Machine-learning estimates, not calculations

{"compound": "alpha-quartz GeO2", "space_group": "P3121", "system": "Ti occupying one Ge site and Mg substituting for Ge side by side", "method": "ML-predicted HSE06", "remark": "shallow levels aren't counted", "transition level above valence band (-1/-2) [eV]": 3.14}
{"compound": "wurtzite GaN", "space_group": "P63mc", "system": "nearest-neighbor pair of a F atom at an interstitial site and a N_Ga substitution", "method": "ML-HSE06", "remark": "shallow levels aren't counted", "0/-1 level, VBM-referenced [eV]": 2.45}